Calculated results with some random noise added

corundum (Al2O3), (Cl_O–Va_Al) defect complex
functional: approximate HSE06 hybrid DFT
remark: Cl_O–v_Al can rearrange into a lower defect
(0/−) acceptor level above the valence band: 2.34 eV

monoclinic Ga2O3, (Ge_Ga–Ti_Ga) defect complex
functional: approximate HSE06 hybrid DFT
(2+/+) double donor level above the valence band: 3.38 eV

diamond cubic Si, Mn_i
functional: approximate HSE06 hybrid DFT
(+/0) donor level above the valence band: 0.6 eV

ZrHfO4 (space group Pc, #7), (Mg_Hf–H_i) defect complex, chemically ordered alloy
functional: approximate HSE06 hybrid DFT
remark: the host may rearrange around Mg_Hf–H_i(+1)
(+/−) transition level above the valence band: 1.29 eV

HfO2 (space group Pca21), C on O's site next to a vacancy of O
functional: approximate HSE06 hybrid DFT
(3+/2+) triple donor level above the valence band: 2.6 eV